Q: What does ML-r2SCAN shifted to the HSE06 gap give for sodium silver zirconium fluoride (NaAgZr2F11) (P-1)?
A: The direct-transition absorption onset at α = 1 × 10⁴ cm⁻¹ is 3.40 eV.